Estimates, from a fitted model

Columns: ML-estimated dielectric constant; ML-estimated E_g [eV]; ML-estimated Debye characteristic temperature [kelvin]
cesium phosphide Cs3P | 13.2, 1.1, 108
strontium niobium vanadium oxide Sr5Nb2V2O15 | 17.0, 3.3, 402
hafnium titanium lead oxide Hf0.7Ti0.3PbO3 | 167, 3.7, 305
neodymium titanium niobium oxide NdTiNbO6 | 34.7, 3.5, 467
ZnCa2Li12Te3O18 | 12.1, 4.6, 560
lanthanum tantalum cobalt oxide LaTa0.46Co0.54O3 | 25.5, 2.2, 409
rhombohedral calcium lanthanum niobium oxide Ca3LaNb3O12 (R-3) | 33.5, 4.3, 472
chromium aluminum oxide Cr1.3Al0.7O3 | 10.3, 3.4, 733
Fe5P3O15 | 14.2, 1.8, 546
magnesium indium oxide Mg4In6O13 | 9.8, 3.6, 470
NaH3C3N3FO3 | 4.88, 5.6, 349
K0.6Na0.4F | 5.8, 10.5, 380
LiBrO3 | 6.6, 5.7, 322
Se4SmV | 15.1, 0.8, 205
InBePO5 | 8.0, 5.4, 534
Sr1.95Ca0.05ZnGe2O7 | 9.0, 5.0, 391
samarium manganese zinc oxide Sm2MnZnO6 | 20.8, 2.2, 416
GeC | 10.1, 2.6, 741
Ag3Sc(AsO4)2 | 12.0, 2.9, 308
Hf3GeO8 | 18.9, 5.7, 456
Ca3CeMn2O9 (P63/mmc) | 22.0, 2.2, 520
samarium scandium vanadium oxide SmSc0.99V0.01O3 | 23.7, 4.5, 516
cadmium silicide CdSi2 | 18.1, 0.9, 344
calcium vanadium tungsten oxide CaV0.5W0.5O3 | 22.7, 0.78, 508
KOFeBr | 7.5, 2.6, 225
Sr3NdNb3O12 | 35.0, 4.2, 428
barium lanthanum vanadium oxide Ba3LaV3O12 | 12.2, 3.4, 320
tantalum cadmium oxide Ta4Cd5O15 | 36.0, 3.7, 381
Gd4Ge2S3O7 | 15.9, 3.4, 351
Mn3Y2GeO11 | 16.5, 2.0, 549
CaGeIrO5 | 12.9, 1.1, 382
tetragonal tungsten rhodium oxide WRh2O6 (P4_2/mnm) | 18.2, 1.1, 451